Estimated by a model fitted to DFT

At the ML-r2SCAN+rVV10 level, hafnium dodecaboride (110) (Fm-3m) on titanium disulfide (0001) (P-3m1) (remark: this method failed a lab check: work of separation) shows a work of separation of 1.75 J m⁻².
According to ML-r2SCAN+rVV10, aluminum (111) (Fm-3m) on chromium sulfide bromide (001) (Pmmn) (remark: this method failed a lab check: work of separation) has a work of separation of 0.24 J m⁻².
At the ML-r2SCAN+rVV10 level, YMg (100) (Pm-3m) on yttrium sesquicarbide (100) (I-43d) shows a work of separation of 2.48 J m⁻².
At the ML-r2SCAN+rVV10 level, Im-3m Nb(110) on P-62m Pd2Si(0001) shows a work of separation of 3.88 J m⁻².
At the ML-r2SCAN+rVV10 level, NdSF (001) (P4/nmm) on neodymium oxide (0001) (P-3m1) shows a work of separation of 0.97 J m⁻².
At the ML-r2SCAN+rVV10 level, VRh3 (100) (Pm-3m) on YAg (111) (Pm-3m) shows a work of separation of 3.27 J m⁻².
According to ML-r2SCAN+rVV10, chrome carbide (001) (Pnma) on sodium magnesium fluoride (101) (Pnma) (remark: this method failed a lab check: work of separation) has a work of separation of 1.01 J m⁻².
According to ML-r2SCAN+rVV10, R-3c Ti2O3(11-20) on P-3m1 SnSe2(0001) (remark: this method failed a lab check: work of separation) has a work of separation of 0.95 J m⁻².
At the ML-r2SCAN+rVV10 level, Mn3Ga (001) (I4/mmm) on TbZn (100) (Pm-3m) shows a work of separation of 2.99 J m⁻².
At the ML-r2SCAN+rVV10 level, Fm-3m Al(100) on Fd-3m Ti2C(100) shows a work of separation of 2.77 J m⁻².
At the ML-r2SCAN+rVV10 level, AgYTe2 (001) (P-421m) on actinium oxybromide (001) (P4/nmm) shows a work of separation of 0.18 J m⁻².
At the ML-r2SCAN+rVV10 level, CsS (010) (Immm) on selenium (10-10) (P3121) shows a work of separation of 0.32 J m⁻².
At the ML-r2SCAN+rVV10 level, W(110) on Mo-ended Mo3Si(001) (A15 structure) (remark: this method has passed no lab check, and failed one on pairs that react) shows a work of separation of 4.49 J m⁻².
At the ML-r2SCAN+rVV10 level, titanium diselenide (0001) (P-3m1) on RbLuSe2 (10-14) (R-3m) (remark: this method failed a lab check: work of separation) shows a work of separation of 0.38 J m⁻².
At the ML-r2SCAN+rVV10 level, P63/mmc Ta2AlC(0001) on R-3c TeO3(0001) (remark: this method failed a lab check: work of separation) shows a work of separation of 7.07 J m⁻².
According to ML-r2SCAN+rVV10, cobalt (100) (Fm-3m) on TiRu (110) (Pm-3m) has a work of separation of 5.07 J m⁻².
At the ML-r2SCAN+rVV10 level, iridium (111) (Fm-3m) on hafnium ditelluride (0001) (P-3m1) shows a work of separation of 1.16 J m⁻².
According to ML-r2SCAN+rVV10, Cu2SnTe3 (121) (Imm2) on iridium (111) (Fm-3m) has a work of separation of 2.45 J m⁻².
At the ML-r2SCAN+rVV10 level, Pm-3m NdHg(110) on Im-3m Na(110) shows a work of separation of 0.89 J m⁻².
At the ML-r2SCAN+rVV10 level, Im-3m Nb(110) on C2/m Pt3Si(10-1) shows a work of separation of 4.26 J m⁻².
According to ML-r2SCAN+rVV10, Fm-3m LaMg3(100) on P63mc GaN(11-20) (remark: this method failed a lab check: work of separation) has a work of separation of 2.58 J m⁻².
At the ML-r2SCAN+rVV10 level, iron rhodium (111) (Pm-3m) on tantalum nitride (100) (Fm-3m) shows a work of separation of 2.79 J m⁻².
According to ML-r2SCAN+rVV10, molybdenum (110) (Im-3m) on beryllium (0001) (P63/mmc) has a work of separation of 4.42 J m⁻².
At the ML-r2SCAN+rVV10 level, tungsten carbide (10-10) (P-6m2) on MgTe2O5 (010) (Pbcn) (remark: this method failed a lab check: work of separation) shows a work of separation of 0.83 J m⁻².